Estimates, from a fitted model

For each compound: ML-estimated refractive index; ML-estimated melting temperature T_m [K]; ML-estimated Hill shear modulus [gigapascals]; ML-estimated elastic modulus E [GPa]
SiP₃H₈N₂Cl₁₅ | 1.68 280 4.20 10.8
TiCa₃K₂F₁₂ | 1.43 1100 24.1 62
Zr₀.₄Sn₀.₆O₂ | 2.06 2300 100 261
CdNaBr₃ | 1.81 690 8.8 23.3
Ca(BrO3)2 (Pa-3) | 1.70 750 17.7 45.0
thallium(III) arsenate (TlAsO₄) | 1.97 1100 28.5 74
Co₃SmBr₆Cl₃ | 1.94 700 8.6 22.7
Ba2NiPtF10 | 1.56 1100 23.3 59